| formula | method | remark | electron barrier [eV] |
|---|---|---|---|
| monolayer PdSe2/TiN (100) | ML-r2SCAN+rVV10 with HSE06 band edges | this method failed a lab check | 0.7 |
| monolayer MoSe2/Cr (110) | ML-r2SCAN+rVV10 with HSE06 band edges | this method failed a lab check | 0.8 |